| Formula | Space group | Method | Remark | Highest zone-center phonon [cm-1] |
|---|---|---|---|---|
| ordered Mg0.25Zn0.75O | Pmn2_1, no. 31 | ML-r2SCAN meta-GGA | without LO-TO splitting | 565 |